Estimates for ideal, clean interfaces

When Pm-3m SrHg(111) on I4/mcm CuAl2(211) is calculated with ML-predicted r2SCAN+rVV10, the W_sep is 1.67 J m-2.

We ran ML-predicted r2SCAN+rVV10 on LiNbO2(0001) covered by PtAl(111) (remark: this method failed a lab check: work of separation) and found that its W_sep is 1.49 J m-2.